- titanium monotelluride/germanium(001) interface: ML-DFT (r2SCAN) specific interface energy γi 0.4 J m-2
- GdB2 on AlGaN2(000-1): ML-DFT (r2SCAN) specific interface energy γi -0.1 J m-2
- Ti5Sn3 on Si(111): ML-DFT (r2SCAN) specific interface energy γi 0.1 J m-2
- GdSi on H-terminated diamond(110): ML-DFT (r2SCAN) specific interface energy γi 0.4 J m-2
- Ta3Sb/indium phosphide (001) interface: ML-DFT (r2SCAN) specific interface energy γi 0.4 J m-2
- ZrNi/c-BN(001) interface: ML-DFT (r2SCAN) specific interface energy γi 2.9 J m-2
- ZrNi3/AlGaAs2(110) interface: ML-DFT (r2SCAN) specific interface energy γi 0.8 J m-2
- NiZn/SiGe(110) interface: ML-DFT (r2SCAN) specific interface energy γi 0.5 J m-2
- PdSn/CdZnTe2(001) interface: ML-DFT (r2SCAN) specific interface energy γi 0.8 J m-2
- CuGa2 on ZnTe(110): ML-DFT (r2SCAN) specific interface energy γi 0.7 J m-2
- pentavanadium trisilicide/gallium arsenide (110) interface: ML-DFT (r2SCAN) specific interface energy γi 1.6 J m-2
- Hf2Au/InGaP2(110) interface: ML-DFT (r2SCAN) specific interface energy γi 0.0 J m-2
- Y3Si5/AlGaN2(10-10) interface: ML-DFT (r2SCAN) specific interface energy γi 0.4 J m-2
- LaCu2/silicon(111) interface, with interfacial S: ML-DFT (r2SCAN) specific interface energy γi -1.1 J m-2
- Hf2Ga3/AlGaN2(0001) interface: ML-DFT (r2SCAN) specific interface energy γi 0.5 J m-2
- palladium monogermanide/α-Ga2O3(0001) interface: ML-DFT (r2SCAN) specific interface energy γi 1.5 J m-2
- palladium ditelluride/diamond(001) interface: ML-DFT (r2SCAN) specific interface energy γi 4.3 J m-2
- Fe3Si on N-terminated diamond(001): ML-DFT (r2SCAN) specific interface energy γi 3.9 J m-2
- nickel monoboride/zinc telluride (001) interface: ML-DFT (r2SCAN) specific interface energy γi 1.1 J m-2
- Sn4As3/c-BN(001) interface: ML-DFT (r2SCAN) specific interface energy γi 4.6 J m-2
- YGa2/silicon(111) interface, with interfacial Cl: ML-DFT (r2SCAN) specific interface energy γi 0.1 J m-2
- ditungsten boride/c-BN(001) interface: ML-DFT (r2SCAN) specific interface energy γi 4.5 J m-2
- Pd2Ga/gallium nitride (0001) interface: ML-DFT (r2SCAN) specific interface energy γi 1.7 J m-2
- NbAl3 on ZnS(001): ML-DFT (r2SCAN) specific interface energy γi 0.9 J m-2
- erbium arsenide/indium arsenide (110) interface: ML-DFT (r2SCAN) specific interface energy γi 0.6 J m-2
- BaSi6/SiGe(001) interface: ML-DFT (r2SCAN) specific interface energy γi 0.1 J m-2
- MgPd/gallium phosphide (001) interface: ML-DFT (r2SCAN) specific interface energy γi 0.8 J m-2
- TiAl3 on Cd2SeTe(110): ML-DFT (r2SCAN) specific interface energy γi 1.0 J m-2
- ScGe on CdTe(110): ML-DFT (r2SCAN) specific interface energy γi 0.0 J m-2
- RuO2 on Si(111): ML-DFT (r2SCAN) specific interface energy γi -5.3 J m-2
- Ag3In/Cd2SeTe(001) interface: ML-DFT (r2SCAN) specific interface energy γi 0.5 J m-2
- Zr5Si3/AlGaN2(10-10) interface: ML-DFT (r2SCAN) specific interface energy γi 0.8 J m-2